Approximate values from a learned model for known or invented materials (not first-principles results):

KCeCl₅ [C2/c, #15] by ML-r2SCAN meta-GGA → r2SCAN Eg w/o SOC 1.62 eV
YIn₃WN₆ [Pnma, #62] by ML-r2SCAN meta-GGA → r2SCAN Eg w/o SOC 1.59 eV